Surrogate-model predictions for known or invented materials:

AgIn in P6₃/mmc, No. 194, (0001) surface plane by ML-r²SCAN+rVV10 -> work function Φ 4.11 eV
In0.375Al0.4375Ga0.1875As/In0.75Al0.25P on InP(001) by ML-HSE06 + SOC (remark: this method failed a lab check) -> barrier height for electrons going from In₀.₃₇₅Al₀.₄₃₇₅Ga₀.₁₈₇₅As to In₀.₇₅Al₀.₂₅P 0.17 eV